Estimated by a model fitted to DFT

ML-r2SCAN predicts that the interstitial P atom carrying total charge +1 in SiC (4H) has a migration barrier of 1.73 eV.